Estimates for ideal, clean interfaces

1. film of Ti2InN (0001) on ZnCN2 (110): estimated r2SCAN+rVV10 (remark: this method failed a lab check: work of separation) interfacial work of separation 2.31 J/m²
2. R-3m RbPrSe2(10-14) on Pnma PbCl2(100): estimated r2SCAN+rVV10 interfacial work of separation 0.57 J/m²
3. film of Cu2SiSe3 (010) on SiGe (110): estimated r2SCAN+rVV10 interfacial work of separation 1.94 J/m²
4. film of Ge2As2Te5 (0001) on hexagonal MoTe2 (0001): estimated r2SCAN+rVV10 interfacial work of separation 0.27 J/m²
5. P-3m1 Ba5Ta4O15(0001) on I-42d SiO2(101): estimated r2SCAN+rVV10 interfacial work of separation 0.34 J/m²
6. film of tetragonal MoO2 (100) on Cu6Sn5 (001): estimated r2SCAN+rVV10 interfacial work of separation 0.83 J/m²
7. Cmce Ga(100) on F-43m AlSb(111)B: estimated r2SCAN+rVV10 (remark: this method failed a lab check: work of separation) interfacial work of separation 1.1 J/m²
8. film of NbGe2 (10-10) on Ti5Se4 (100): estimated r2SCAN+rVV10 interfacial work of separation 1.46 J/m²